Crystal, Symmetry, System, Functional, Remark, Result
AcLa₂S₆Tl₃, No. 12, "(401̄) facet, from the bulk band edges", ML-r2SCAN+rVV10, -, ionization potential (IP) 4.69 eV
"amorphous silicon-selenium-sulfur (49 at.% Si, 32 at.% Se and 19 at.% S)", -, -, ML-r2SCAN+rVV10, a learned potential made the glass, modulus of elasticity in tension 30.4 GPa
YTa3Se6, P6322, Se vacancy, ML-HSE06, further charges may be stable, acceptor level (0/-) above Ev 0.90 eV
HoTlW, No. 156, -, ML-r2SCAN, -, elastic shear modulus 41.4 GPa
monolayer MoSSe (Se side down) on HfTe2, -, -, ML-r2SCAN+rVV10, -, unrelaxed W_sep 0.26 J/m²
N₃NbSr₂, No. 15, "substitutional La impurity at the Sr site (LaSr), in the growth regime where the defect forms most readily", ML-r2SCAN with HSE06 band edges, further charges may be stable, formation energy for EF in the middle of the band gap -0.74 eV
MnPd₂, No. 63, -, ML-HSE06, -, predicted band-gap energy 0.00 eV
As₃BeGa₃S, No. 31, (010) facet, ML-r2SCAN, -, ionization potential (IP) 5.18 eV